ordered Sr$_{0.4}$Ca$_{0.6}$GeTe$_2$($\bar{1}$12) (P1, no. 1), from the bulk band edges; ML-hybrid DFT (HSE06); electron affinity (EA): 3.2 eV
ordered Mg$_{0.4}$Zn$_{0.6}$Se$_{0.2}$S$_{0.8}$(1110) (I$\bar{4}$m2, no. 119), from the bulk band edges; ML-DFT (r2SCAN); electron affinity (EA): 3.4 eV
EuMo2O8Tl(100) (P4/nnc, #126), from the bulk band edges; ML-DFT (r2SCAN); electron affinity (EA): 6.5 eV
Sr2ScAlO5 (Ima2), (110) surface, from the bulk band edges; ML-DFT (r2SCAN); electron affinity (EA): -0.2 eV
AuZnCoF$_6$(010) (C2/c, no. 15), from the bulk band edges; ML-r²SCAN+U; electron affinity (EA): 6.0 eV
HoClF$_2$(101) (Pnma, no. 62), from the bulk band edges; ML-hybrid DFT (HSE06) (remark: 4f levels left out); electron affinity (EA): 2.2 eV
Y2HfZnSi2O10 (P2/c), (010) surface, from the bulk band edges; ML-hybrid DFT (HSE06); electron affinity (EA): 2.3 eV
ordered Mg$_{0.75}$Hg$_{0.25}$Te(100) (P$\bar{4}$3m, no. 215), from the bulk band edges; ML-hybrid DFT (HSE06); electron affinity (EA): 4.7 eV
SrBiCuS$_3$(011) (Pnma, no. 62), from the bulk band edges; ML-r²SCAN+rVV10; electron affinity (EA): 3.4 eV
RbCd2Cl5 (I4/mcm), (102) surface, from the bulk band edges; ML-hybrid DFT (HSE06); electron affinity (EA): 3.4 eV
ordered ZnSiSb$_{0.5}$P$_{1.5}$(11$\bar{1}$) (C2, no. 5), from the bulk band edges; ML-DFT (r2SCAN); electron affinity (EA): 4.1 eV
ZnFe$_2$(SeO$_3$)$_4$(100) (Pc, no. 7), from the bulk band edges; ML-hybrid DFT (HSE06); electron affinity (EA): 5.1 eV
C$_5$H$_7$N$_3$O$_2$(001) (P$\bar{1}$, no. 2), from the bulk band edges; ML-DFT (r2SCAN); electron affinity (EA): 2.6 eV
PbZr3O7 (P21/m), (101) surface, from the bulk band edges; ML-DFT (r2SCAN); electron affinity (EA): 2.5 eV
Ag$_2$CoO$_2$(001) (Immm, no. 71), from the bulk band edges; ML-hybrid DFT (HSE06); electron affinity (EA): 3.9 eV
SrCu$_2$O$_2$(116) (I4$_1$/amd, no. 141), from the bulk band edges; ML-hybrid DFT (HSE06); electron affinity (EA): 1.2 eV